formula  space group  method  remark  maximum zone-center phonon frequency (no LO-TO splitting) [cm^-1]
monoclinic NaAg7Rh8Se8S8  Cm, #8  ML-r²SCANh  without LO-TO splitting  368
tetragonal Tl2CuF4  I4/mmm, #139  ML-r2SCAN meta-GGA  without LO-TO splitting  422
rhombohedral Y4TlInSe2  R3m, #160  ML-r2SCAN meta-GGA  without LO-TO splitting  207
Li2O2  P-6m2  ML-r2SCAN meta-GGA  without LO-TO splitting  837
C14H14CdAs4S2  P21/c  ML-r²SCAN+rVV10  without LO-TO splitting  3148
orthorhombic OsAs2Se  Pnnm, #58  ML-r²SCAN+rVV10  without LO-TO splitting  298
tetragonal Ra4Ti3O10  I4/mmm, #139  ML-r2SCAN meta-GGA  without LO-TO splitting  621
CrV2O5  Cc  ML-r²SCAN+U+rVV10  without LO-TO splitting  725
triclinic Cs2RbBa2W2O8(AsO4)  P-1, #2  ML-r²SCAN0  without LO-TO splitting  995
Al4Se3S2  C2/m  ML-r²SCAN+rVV10  without LO-TO splitting  459
orthorhombic diselenium dibromide (Se2Br2)  Aea2, #41  ML-HSE06 hybrid DFT  without LO-TO splitting  268
hexagonal RbAsP2H5  P63/mcm, #193  ML-r2SCAN meta-GGA  without LO-TO splitting  2455
monoclinic Al2Zn3Te4Ir2Se6  C2/m, #12  ML-r2SCAN meta-GGA  without LO-TO splitting  383
Y4O  Cmce  ML-r2SCAN meta-GGA  without LO-TO splitting  332
rhombohedral Mg2TaVO6  R3, #146  ML-r²SCAN+U  without LO-TO splitting  787
monoclinic Pb2Ti3O8  C2/m, #12  ML-r²SCANh  without LO-TO splitting  695